Crystal & Space group & Method & Direct contribution to the absorption coefficient at 589 nm [per μm] \\
\hline
LaNiF$_5$ & #15 & ML-r2SCAN+U shifted to the HSE06 gap & 0.0 \\
CaAgRhF6 & P312 & ML-r2SCAN shifted to the HSE06 gap & 0.0 \\